Estimates for ideal, clean interfaces

According to ML-r2SCAN+rVV10, P63/mmc Ru(0001) on R-3m Cs2O(0001) (remark: this method failed a lab check: work of separation) has a work of separation of 0.74 J/m².